Machine-learning estimates, not calculations

With ML-predicted HSE, we obtain for a defect pair of interstitial Cu and Na incorporated on the Hf sublattice in monoclinic HfO2 (remark: shallow levels aren't counted) a (1+/0) level's depth below the conduction band minimum of 4.93 eV.